Machine-learning estimates, not calculations

ML-predicted r2SCAN+rVV10 run on Ti5Te4(110) on top of CuBSe2(110) (remark: this method failed a lab check: work of separation) finished: work of separation per unit area = 0.33 J/m2
ML-predicted r2SCAN+rVV10 run on ThNi2(10-10) on top of LaSeF(10-12) (remark: this method failed a lab check: work of separation) finished: work of separation per unit area = 1.89 J/m2
ML-predicted r2SCAN+rVV10 run on Mo2N(001) on top of FeAl6(100) finished: work of separation per unit area = 3.13 J/m2
ML-predicted r2SCAN+rVV10 run on In(101) on top of PdTe(10-10) finished: work of separation per unit area = 1.1 J/m2